Estimates for ideal, clean interfaces

According to ML-estimated r2SCAN+rVV10, the HfSi(001)/Co$_2$MnSi(111) interface has an interfacial work of separation of 4.5 J m⁻². According to ML-estimated r2SCAN+rVV10, the MgSb$_2$O$_6$(001)/Cs$_2$S(100) interface has an interfacial work of separation of 0.8 J m⁻². According to ML-estimated r2SCAN+rVV10, the YbPd(111)/LaRh$_2$(111) interface has an interfacial work of separation of 2.8 J m⁻². At the ML-estimated r2SCAN+rVV10 level, the TbMg(110)/MgS(100) interface (remark: this method failed a lab check: work of separation) shows an interfacial work of separation of 0.9 J m⁻². At the ML-estimated r2SCAN+rVV10 level, the HfW$_2$(110)/BiAlO$_3$(11$\bar{2}$0) interface (remark: this method failed a lab check: work of separation) shows an interfacial work of separation of 4.4 J m⁻². At the ML-estimated r2SCAN+rVV10 level, the Nb$_2$Se$_3$(10$\bar{1}$)/TmAu(110) interface shows an interfacial work of separation of 1.8 J m⁻². According to ML-estimated r2SCAN+rVV10, the Ti$_3$O(0001)/TeO$_3$(0001) interface (remark: this method failed a lab check: work of separation) has an interfacial work of separation of 11.7 J m⁻². According to ML-estimated r2SCAN+rVV10, the Be(10$\bar{1}$0)/Pd$_2$B(010) interface has an interfacial work of separation of 2.9 J m⁻². According to ML-estimated r2SCAN+rVV10, the Nb$_{21}$S$_8$(110)/CoPt(001) interface has an interfacial work of separation of 4.6 J m⁻². According to ML-estimated r2SCAN+rVV10, the PdP$_2$O$_6$(010)/SrS(100) interface has an interfacial work of separation of 0.7 J m⁻². According to ML-estimated r2SCAN+rVV10, Pm-3m MgAu(100) on I-42m Zr3GeO8(001) (remark: this method failed a lab check: work of separation) has an interfacial work of separation of 2.2 J m⁻². At the ML-estimated r2SCAN+rVV10 level, the Mo$_2$N(101)/ZrPtGe(001) interface shows an interfacial work of separation of 4.1 J m⁻². At the ML-estimated r2SCAN+rVV10 level, the AgInS$_2$(101)/AcOBr(001) interface shows an interfacial work of separation of 0.2 J m⁻². At the ML-estimated r2SCAN+rVV10 level, Pm-3m Ti3AlC(111) on Fm-3m CoSi2(111) shows an interfacial work of separation of 3.9 J m⁻². According to ML-estimated r2SCAN+rVV10, the rock salt-type NaF(001)–Zr(0001) interface (remark: this method failed a lab check: a work of adhesion's change between two substrates) has an interfacial work of separation of 0.6 J m⁻². According to ML-estimated r2SCAN+rVV10, Cmcm CsCuO(110) on P63/mmc WS2(0001) has an interfacial work of separation of 0.2 J m⁻².